Estimates for ideal, clean interfaces

Within ML-r²SCAN+rVV10, a film of orthorhombic ZrTe5(010) on cubic V(110) is found to have a work of interfacial separation of 1.86 J/m^2. a film of orthorhombic CrB(010) on trigonal Te(10-10) was studied in ML-r²SCAN+rVV10 (remark: this method failed a lab check: work of separation), where its work of interfacial separation equals 2.8 J/m^2. R-3c Ga2O3(01-12) on Pnma Sr2Si(100) was studied in ML-r²SCAN+rVV10, where its work of interfacial separation equals 1.44 J/m^2. a film of trigonal PtSe2(0001) on tetragonal Cu2CdGeTe4(001) was studied in ML-r²SCAN+rVV10 (remark: this method failed a lab check: work of separation), where its work of interfacial separation equals 0.38 J/m^2. Within ML-r²SCAN+rVV10, a film of tetragonal TiSb2(112) on tetragonal MoO2(101) is found to have a work of interfacial separation of 2.11 J/m^2. Within ML-r²SCAN+rVV10, a film of monoclinic Cu6Sn5(110) on cubic RuAl(100) is found to have a work of interfacial separation of 4.24 J/m^2. a film of trigonal Co2AlSi2(01-11) on cubic PtIn2(110) was studied in ML-r²SCAN+rVV10, where its work of interfacial separation equals 2.06 J/m^2. Within ML-r²SCAN+rVV10, a film of cubic Th(110) on orthorhombic SrCaGe(100) (remark: this method failed a lab check: work of separation) is found to have a work of interfacial separation of 1.24 J/m^2. R-3m NiBr2(0001) on R3m KNO3(11-20) was studied in ML-r²SCAN+rVV10, where its work of interfacial separation equals 0.22 J/m^2. Within ML-r²SCAN+rVV10, Pm-3m ZrIr3(100) on F-43m AlP(100) (remark: this method failed a lab check: work of separation) is found to have a work of interfacial separation of 4.45 J/m^2. a film of cubic YRh2(110) on hexagonal CrSb(0001) was studied in ML-r²SCAN+rVV10, where its work of interfacial separation equals 3.24 J/m^2. Within ML-r²SCAN+rVV10, a film of hexagonal CrSb(0001) on orthorhombic CuTe(001) is found to have a work of interfacial separation of 1.39 J/m^2.